These calculated values have been blurred a little, so none is exact

Task: estimate the approximate HSE06 result for a vacancy on the W sublattice paired with Ta occupying one W site at nearest-neighbour distance in 2H-WSe2 [P63/mmc] (remark: Ta_W–v_W(-3) may not be converged).
Answer: -2/-3 thermodynamic level below the CBM 0.03 eV

Task: estimate the approximate HSE06 result for a nearest-neighbor pair of a C_O substitution and C replacing an O atom in polar orthorhombic HfO2 (remark: a level of C_O–C_O may be missing).
Answer: ε(-1/-2) measured down from the conduction band edge 1.68 eV